Surrogate-model predictions

Q: What does surrogate HSE06 give for the C_Al-Si_O pair in α-Al2O3?
A: The energy lowering upon pairing, C_Al(+1) + Si_O(-1) → C_Al–Si_O(0) is 4.47 eV.

Task: estimate the ML-estimated HSE06 result for interstitial Li next to interstitial N in 3C-SiC [F-43m].
Answer: neutral binding energy 2.07 eV

Q: What does estimated HSE06 give for an antimony atom occupying a germanium site beside a nitrogen atom occupying a silicon site in zinc-blende SiGe (an ordered alloy)?
A: The energy released by the reaction N_Si(-1) + Sb_Ge(+1) → N_Si–Sb_Ge(0) is 1.15 eV.

Task: estimate the ML-estimated HSE06 result for a complex of Fe on the Ga sublattice and the B-on-Ga substitution at nearest-neighbour separation in beta-Ga2O3.
Answer: energy lowering upon pairing, B_Ga(0) + Fe_Ga(+1) → B_Ga–Fe_Ga(+1) 0.24 eV

Task: estimate the ML-predicted HSE06 result for niobium substituting for aluminum paired with zirconium on the aluminum site in 2H-AlN.
Answer: binding energy (positive if they attract) (Nb_Al(0) + Zr_Al(-1) → Nb_Al–Zr_Al(-1)) 1.45 eV

Task: estimate the ML-predicted HSE06 result for a Li_Si substitution beside Fe substituting for Si in α-quartz SiO2.
Answer: fixed-charge binding energy for Fe_Si(-1) + Li_Si(-3) → Fe_Si–Li_Si(-4) -1.99 eV

Task: estimate the ML-predicted HSE06 result for an interstitial vanadium atom next to La at the Si position in beta-Si$_{3}$N$_{4}$.
Answer: binding energy (energy cost of separating the pair) for $\mathrm{La_{Si}}^{-}$ + $\mathrm{vanadium_{i}}^{2+}$ → ($\mathrm{La_{Si}}$-$\mathrm{vanadium_{i}}$)$^{+}$ 1.88 eV

Q: What does surrogate HSE06 give for a complex of the Ge_In substitutional defect and Ag at a site normally held by In at nearest-neighbour separation in InGaZnO4 [P2/m] (an ordered alloy)?
A: The binding energy at E_F = the valence band's top is -0.05 eV.

Task: estimate the estimated HSE06 result for a chromium atom at an interstitial site beside an arsenic atom occupying a silicon site in diamond cubic Si.
Answer: neutral-state association energy 0.16 eV

Task: estimate the ML-HSE06 result for Fe on Zr's site next to Ti on Hf's site in HfZrO4 [Pc] (an ordered alloy).
Answer: fixed-charge binding energy for Fe_Zr(+1) + Ti_Hf(+1) → Fe_Zr–Ti_Hf(+2) 0.07 eV

Task: estimate the ML-predicted HSE06 result for a nearest-neighbor pair of lanthanum substituting for germanium and boron at a germanium site in quartz-type GeO2.
Answer: fixed-charge binding energy for B_Ge(0) + La_Ge(0) → B_Ge–La_Ge(0) 1.93 eV

Q: What does ML-HSE06 give for the 1NN complex of I on the O sublattice with the C_i defect in hexagonal La2O3?
A: The binding energy (positive if they attract) (I_O(+3) + C_i(+4) → I_O–C_i(+7)) is -1.39 eV.

Q: What does ML-predicted HSE06 give for As on Ga's site next to a vacancy of Ga in zinc-blende GaAs?
A: The energy gain upon As_Ga(+2) + v_Ga(-1) → As_Ga–v_Ga(+1) is 0.99 eV.

Task: estimate the ML-predicted HSE06 result for the nearest-neighbour configuration of S occupying one O site and an empty O lattice site in rock-salt MgO.
Answer: binding energy (positive if they attract) (Fermi level at the valence band's top) -0.67 eV

Task: estimate the ML-predicted HSE06 result for a nearest-neighbor pair of a V_Hf vacancy and P replacing a Hf atom in monoclinic HfO2.
Answer: fixed-charge binding energy for P_Hf(-1) + v_Hf(-4) → P_Hf–v_Hf(-5) 0.36 eV

Task: estimate the surrogate HSE06 result for the Ni_Al substitutional defect and B occupying one La site on neighbouring sites in rhombohedral LaAlO3 [R-3c].
Answer: binding energy (positive if they attract) (B_La(0) + Ni_Al(+1) → B_La–Ni_Al(+1)) 0.83 eV

Task: estimate the ML-predicted HSE06 result for Li on In's site next to Zr on In's site in bixbyite In2O3.
Answer: binding energy for all-neutral constituents 2.28 eV

Q: What does surrogate HSE06 give for a complex of Ge at a Ga site and substitutional Mn on the Ga sublattice in wurtzite GaN [P63mc]?
A: The binding energy for E_F pinned at the valence band's top is -0.79 eV.

Task: estimate the ML-predicted HSE06 result for the Nb_Sc-H_i complex in C-type Sc2O3.
Answer: neutral-state association energy 2.91 eV

Task: estimate the estimated HSE06 result for one H atom in an interstitial position in the first coordination shell of a single Cu interstitial in CuAu-I ordered InGaAs2 [P-4m2] (an ordered alloy).
Answer: reaction energy gain for Cu_i(+1) + H_i(+1) → Cu_i–H_i(+2) -0.19 eV

Q: What does surrogate HSE06 give for S on O's site next to a vacancy of O in monoclinic ZrO2?
A: The binding energy of the neutral pair is 0.26 eV.

Q: What does ML-predicted HSE06 give for Ba substituting for Hf directly beside one Ni atom in an interstitial position in HfSiO4 [I41/amd]?
A: The binding energy, neutral complex from neutral partners is 5.38 eV.

Task: estimate the estimated HSE06 result for interstitial C next to a Na atom at an interstitial site in Si2N2O [Cmc21].
Answer: stabilization energy of the pair in C_i(-2) + Na_i(+1) → C_i–Na_i(-1) 2.89 eV

Task: estimate the ML-estimated HSE06 result for a complex of a single Na interstitial and substitutional C on the In site at nearest-neighbour separation in zinc-blende InP.
Answer: binding energy (positive if they attract) (C_In(-1) + Na_i(+1) → C_In–Na_i(0)) 0.82 eV